# Output of a DFT surrogate (not first-principles results)

junction between La₀.₅Y₀.₅Al₀.₇₅Sc₀.₂₅O₃ and BiGa₀.₂₅Sc₀.₇₅O₃, pseudomorphic on SrTiO₃(001); an ML model of a dielectric-dependent hybrid+SOC (remark: this method failed a lab check); conduction band offset of BiGa₀.₂₅Sc₀.₇₅O₃ with respect to La₀.₅Y₀.₅Al₀.₇₅Sc₀.₂₅O₃ -2.21 eV
β-Al0.25Ga1.75O3/β-Al1.25In0.25Ga0.5O3 on β-Al0.75In0.25GaO3(−201); an ML model of a dielectric-dependent hybrid+SOC (remark: this method failed a lab check); conduction band offset of β-Al₁.₂₅In₀.₂₅Ga₀.₅O₃ with respect to β-Al₀.₂₅Ga₁.₇₅O₃ 0.62 eV